Predictions of a model fitted to DFT for possibly hypothetical materials (not calculations):

crystal & space group & system & theory & remark & result \\
\hline
K3LuAs2 & Ibam & - & ML-r²SCAN and r²SCAN+rVV10 & - & static permittivity 10.0 \\
TiCrCo & Imma & (110) facet & ML-r2SCAN & - & work function 3.94 eV \\
Ba2MnAlTe5 & Cmc21 & - & ML-optB86b-vdW & - & energy of formation -0.96 eV/atom \\
SrClF (strontium chloride fluoride) & P4/nmm & chlorine vacancy, at the chemical potential limit most favorable to the defect & ML-r²SCAN with HSE06 band edges & further charges may be stable & formation energy with Fermi level in mid gap -1.16 eV \\
TaAlCu$_3$Pd$_3$O$_{10}$ & P$\bar{1}$ & - & ML-r²SCAN+U & - & shear modulus 60 GPa \\
Ti$_2$Co$_3$Si & P6$_3$/mmc & (0001) facet & ML-r2SCAN & - & work function 3.79 eV \\
TiN(001) in contact with LiAlO$_2$(100) & - & - & ML-r²SCAN+rVV10 with HSE06 band edges & - & electron barrier 1.45 eV \\
ScCd$_{14}$InTe$_7$S$_{10}$ & P2$_1$/c & (11$\bar{1}$) facet & ML-r2SCAN & - & ionization energy 5.77 eV \\
SrMnCoAs2 & I-4m2 & - & ML-HSE06 & - & estimated band gap 0.00 eV \\
AgZnAl$_4$ & C2/m & - & ML-r2SCAN & - & shear modulus 37.1 GPa \\
Cs$_3$KHf$_2$O$_6$ & P$\bar{1}$ & - & ML-HSE06 & - & estimated band gap 4.95 eV \\
ScGa deposited on Si(111), with interfacial H & - & - & ML-r²SCAN with HSE06 band edges & this method failed a lab check & electron barrier 0.27 eV \\